These calculated values have been blurred a little, so none is exact

We ran approximate r2SCAN on interstitial K diffusion in polar orthorhombic HfO₂ (singly positive) and found that its migration energy (Em) parallel to [1 0 0] is 1.29 eV.